Output of a DFT surrogate:

Task: estimate the ML-HSE06 result for Er2CaSi3O10 (P2_1/m, #11) (remark: 4f levels left out).
Answer: predicted band gap 6.73 eV

Q: What does ML-r²SCAN give for Cd3Si on amorphous ZrO2 (remark: a learned potential made the glass; this method failed a lab check)?
A: The effective work function is 3.95 eV.